Estimates from a network trained on simulations for possibly hypothetical materials (not simulated directly).

Within ML-r2SCAN+rVV10, amorphous Si44H30N26 at 1.821 g/cm³ (remark: a learned potential made the glass) is found to have a Young's modulus of 61 GPa. H-terminated diamond(111) contacted by Ni3Sn4 was studied in ML-DFT-r2SCAN, where its interface energy equals -0.18 J/m². a Fm-3m KF(100)/Pnma GdScO3(001) heterostructure was studied in ML-r2SCAN+rVV10 with HSE06 band edges (remark: 4f levels left out), where its valence offset (film less substrate) equals -3.82 eV. Within ML-DFT-r2SCAN, C1 Cu1 Sc2 (space group Cmcm) is found to have an estimated band gap of 0.00 eV. The arsenic–calcium anti-site defect pair in As2 Ca2 O2 Te3 (space group C2/m) (charge: 0) was studied in ML-DFT-r2SCAN, where its energy to exchange two nearby atoms equals 1.06 eV. a film of Cr(110) on Sn-terminated CaSnO3(010) (orthorhombic perovskite type) was studied in ML-r2SCAN+rVV10 (remark: this method failed a lab check), where its work of separation equals 3.23 J/m². Within ML-DFT-HSE06, Cd1 Ge1 Te2 (space group P3m1) is found to have an electronic permittivity of 13.5. amorphous Ag81Zn11Ga8 oxide was studied in ML-DFT-r2SCAN (remark: a learned potential made the glass), where its static dielectric constant equals 16.7. ErAu on β-Ga2O3(-201) was studied in ML-DFT-r2SCAN, where its interface energy equals -4.34 J/m². Hf1 O3 Rb2 (311) (space group Cmcm) was studied in ML-DFT-r2SCAN, where its surface energy equals 0.60 J/m2. As1 O4 Th1 (space group I4_1md) was studied in ML-r2SCAN+U, where its formation energy equals -2.71 eV/atom. Within ML-DFT-r2SCAN, Al2O3–TiO2–Y2O3 glass (64.9 mol% Al2O3, 24.6 mol% TiO2, 10.5 mol% Y2O3) (remark: a learned potential made the glass) is found to have a static dielectric constant of 11.9. Within ML-DFT-r2SCAN, Sc7Fe2Se2 (space group Imm2) is found to have a plasma frequency of 1.25 eV. Within ML-DFT-r2SCAN, As20Sb44Se36 glass (at.%) (remark: a learned potential made the glass) is found to have a static dielectric constant of 30.3. Within ML-DFT-r2SCAN, O3-Na3Ni2SbO6 is found to have a mean electron effective mass of 0.42 m_e. Within ML-DFT-HSE06, Br1 Cl6 In1 Mn1 (space group C2) is found to have an estimated band gap of 1.37 eV. Within ML-r2SCAN+rVV10 with HSE06 band edges, monolayer SnSe2 supported on TaSe2 (remark: this method failed a lab check) is found to have an electron barrier of 0.52 eV. SrTi2O5 (space group C2) was studied in ML-DFT-r2SCAN, where its mean linear thermal expansion at 300 K equals 9.5 ppm/K. SrSb2(SO3)4 (space group P2/m) was studied in ML-r2SCAN+U, where its bulk modulus equals 31.1 GPa. Within ML-r2SCAN+rVV10 with HSE06 band edges, a Fm-3m SrO(100)/P2_1/c Mg3P2O8(011) heterostructure is found to have a valence offset (film less substrate) of 2.92 eV. As3 B4 C1 Ho2 (space group P4/mbm) was studied in ML-r2SCAN, from the Fermi surface, where its mean plasma frequency equals 4.00 eV. Within ML-DFT-r2SCAN, Cr2 O9 W2 (space group Pmmn) is found to have an electronic permittivity of 5.79. Cs1 Te2 Yb1 (space group P6_3/mmc) was studied in ML-DFT-HSE06, where its estimated band gap equals 0.69 eV. Ca3 O1 Se2 (space group Immm) was studied in ML-r2SCAN and r2SCAN+rVV10, where its electronic permittivity equals 4.73.